formula & space group & case & method & remark & result \\
\hline
SrYSeSF & Fmm2 & - & ML-r²SCAN+rVV10 & - & m_e* 0.53 m_0 \\
N3 Nb1 Sr1 & C2/m, No. 12 & - & ML-r²SCAN & - & m_h* 1.55 m_0 \\
AlSb (110) grown on monoclinic ZrO2 (11-1) & - & - & ML-r²SCAN+rVV10 & this method failed a lab check & separation work 0.77 J/m² \\
Mg7Zn2O9 & C2 & - & ML-r²SCAN+U & - & modulus of elasticity in shear 111 GPa \\
Bi1 Sc6 Si2 & P6_3/mmc, No. 194 & - & ML-r²SCAN & - & free-carrier plasma frequency 1.80 eV \\
KHgPu2O8 & Cmmm & - & ML-r²SCAN & - & m_e* 2.57 m_0 \\
Ca2 Sb2 Zn1 & P2_1/c, No. 14 & S-on-Sb substitution & ML-r²SCAN+rVV10 with HSE06 band edges & further charges may be stable & E(1+/0) - E_VBM 0.64 eV \\
As4 Ge1 Sr2 & I-42d, No. 122 & Te-on-As substitution & ML-r²SCAN with HSE06 band edges & further charges may be stable & E(1+/0) - E_VBM 0.91 eV \\